Estimated by a model fitted to DFT

crystal  method  remark  ideal work of separation (W_sep) [J m-2]
P-3m1 Ba5Nb4O15(0001) on Fm-3m GeTe(100)  ML-estimated r²SCAN+rVV10  -  0.37
NbP (001) on a CaAg (001) substrate  ML-estimated r²SCAN+rVV10  -  2.26
Ta2C (0001) on a NdZn (111) substrate  ML-estimated r²SCAN+rVV10  -  3.57
Ta3Al2C (110) on a cubic CdS (110) substrate  ML-estimated r²SCAN+rVV10  this method failed a lab check: work of separation  2.01
Pd2Ge (11-21) on a BaNiO3 (10-10) substrate  ML-estimated r²SCAN+rVV10  this method failed a lab check: work of separation  1.17
Ga (100) on a hexagonal La (0001) substrate  ML-estimated r²SCAN+rVV10  -  2.48
TaSb2 (001) on a NiGe (001) substrate  ML-estimated r²SCAN+rVV10  -  2.7
TbMg (110) on a Rh (100) substrate  ML-estimated r²SCAN+rVV10  -  4.56
CrB4 (100) on a PtSi (011) substrate  ML-estimated r²SCAN+rVV10  -  4.08
Hf3Te2 (001) on a Hf2Ge (101) substrate  ML-estimated r²SCAN+rVV10  -  0.99
P4/nmm PaAs2(001) on Pmn21 TaIrTe4(001)  ML-estimated r²SCAN+rVV10  -  0.57
LuMg (100) on an YB4 (001) substrate  ML-estimated r²SCAN+rVV10  -  6.13